Properties predicted by machine learning for materials that may not exist (not calculations):

Within ML-r²SCAN, the (100) surface of DyMo2SbO9 [C2/c] (from the bulk band edges) (remark: 4f levels left out) is found to have an ionization potential of 7.92 eV. C12H17NO4 [C2/c] was studied in ML-r2SCAN+rVV10, where its hole eff. mass equals 10.0 m0.